ML estimates for known or invented materials (not calculations).

formula & symmetry & theory & imaginary part of the interband dielectric function at 1.25 eV \\
\hline
Ba₆CdP₃N₂ & I4/mmm, no. 139 & ML-r2SCAN+rVV10 & 1.75 \\